Machine-learning estimates, not calculations

film of hexagonal WS$_{2}$(0001) on tetragonal CdAs$_{2}$(110) by surrogate r2SCAN+rVV10 → interface separation energy 0.5 J/m2
Fm-3m La(110) on Fm-3m ScB12(110) by surrogate r2SCAN+rVV10 → interface separation energy 4.04 J/m2
I4/mcm W5Si3(110) on Fd-3m SrPd2(111) by surrogate r2SCAN+rVV10 → interface separation energy 2.43 J/m2
Pd(111) bonded to C49-structured TiSi$_{2}$(010) by surrogate r2SCAN+rVV10 (remark: this method has passed no lab check, and failed one on pairs that react) → work of interfacial separation per unit area 4.58 J/m2
film of tetragonal Ni$_{2}$B(110) on trigonal La$_{2}$O$_{2}$S(0001) by surrogate r2SCAN+rVV10 (remark: this method failed a lab check: work of separation) → interface separation energy 1.99 J/m2
film of cubic Pd$_{3}$Sn(110) on rhombohedral NaYS$_{2}$(0001) by surrogate r2SCAN+rVV10 (remark: this method failed a lab check: work of separation) → interface separation energy 0.89 J/m2
Pm-3m HoTl(110) on R-3m RbNdO2(0001) by surrogate r2SCAN+rVV10 (remark: this method failed a lab check: work of separation) → interface separation energy 0.43 J/m2
film of fcc Cu(111) on NiAs-type RhTe(10$\bar{1}$1) by surrogate r2SCAN+rVV10 → interface separation energy 2.26 J/m2
film of orthorhombic HfSi$_{2}$(010) on cubic V$_{3}$Sb(111) by surrogate r2SCAN+rVV10 → interface separation energy 4.03 J/m2
Fd-3m NdPt2(100) on Cmcm AgCuS(010) by surrogate r2SCAN+rVV10 (remark: this method failed a lab check: work of separation) → interface separation energy 2.31 J/m2
film of cubic AlSb(100) on cubic ZnSe$_{2}$(100) by surrogate r2SCAN+rVV10 → interface separation energy 1.48 J/m2
film of hexagonal PtSn(10$\bar{1}$1) on cubic YSe(100) by surrogate r2SCAN+rVV10 → interface separation energy 2.1 J/m2
film of cubic NbN(100) on body-centered cubic V(111) by surrogate r2SCAN+rVV10 → interface separation energy 3.58 J/m2
Fm-3m Ag(100) on P4/mbm V3B2(110) by surrogate r2SCAN+rVV10 → interface separation energy 3.23 J/m2
Fd-3m YRh2(100) on P-62m TaN(10-11) by surrogate r2SCAN+rVV10 → interface separation energy 3.33 J/m2
film of cubic SrTl(100) on rhombohedral CuAlO$_{2}$(01$\bar{1}$2) by surrogate r2SCAN+rVV10 (remark: this method failed a lab check: work of separation) → interface separation energy 1.1 J/m2
Fm-3m Al(100) on Pnma PdGe(011) by surrogate r2SCAN+rVV10 → interface separation energy 1.99 J/m2
film of C49 HfGe$_{2}$(021) on CsCl-type VTc(111) by surrogate r2SCAN+rVV10 → interface separation energy 4.07 J/m2
film of hexagonal TiB$_{2}$(10$\bar{1}$1) on orthorhombic GdAlO$_{3}$(001) by surrogate r2SCAN+rVV10 (remark: this method failed a lab check: work of separation) → interface separation energy 2.07 J/m2
P213 OsSi(100) on P42/mnm MnF2(100) by surrogate r2SCAN+rVV10 → interface separation energy 1.16 J/m2
film of tetragonal InGaAs$_{2}$(001) [zincblende (100)] on monoclinic NdS$_{2}$(010) by surrogate r2SCAN+rVV10 → interface separation energy 1.01 J/m2
P6/mmm YB2(10-11) on R-3m SrZrN2(10-14) by surrogate r2SCAN+rVV10 (remark: this method failed a lab check: work of separation) → interface separation energy 1.12 J/m2
Im-3m Cr(100) on Fm-3m DyH2(110) by surrogate r2SCAN+rVV10 → interface separation energy 1.91 J/m2
film of cubic CoSi$_{2}$(111) on tetragonal Nb$_{5}$Se$_{4}$(110) by surrogate r2SCAN+rVV10 → interface separation energy 1.45 J/m2
film of rhombohedral Bi$_{3}$Se$_{4}$(0001) on β-Mg$_{2}$Si(111) by surrogate r2SCAN+rVV10 (remark: this method failed a lab check: work of separation) → interface separation energy 0.73 J/m2
film of tetragonal AgGaSe$_{2}$(110) on orthorhombic Bi$_{2}$SiO$_{5}$(110) by surrogate r2SCAN+rVV10 → interface separation energy 0.86 J/m2
Fd-3m Co3O4(110) on F-43m InP(110) by surrogate r2SCAN+rVV10 → interface separation energy 1.77 J/m2
film of orthorhombic V$_{3}$B$_{4}$(110) on NaCl-type TbAs(100) by surrogate r2SCAN+rVV10 → interface separation energy 2.13 J/m2
film of cubic ScS(100) on trigonal HfS$_{2}$(0001) by surrogate r2SCAN+rVV10 (remark: this method failed a lab check: work of separation) → interface separation energy 0.72 J/m2
film of cubic Mo$_{3}$Ge(100) on orthorhombic Ni$_{2}$Si(001) by surrogate r2SCAN+rVV10 → interface separation energy 4.58 J/m2
film of hexagonal MoP(10$\bar{1}$0) on tetragonal Ti$_{5}$Se$_{4}$(110) by surrogate r2SCAN+rVV10 → interface separation energy 1.51 J/m2
Os(0001) bonded to Ni$_{2}$Si(100) by surrogate r2SCAN+rVV10 (remark: this method has passed no lab check, and failed one on pairs that react) → work of interfacial separation per unit area 4.42 J/m2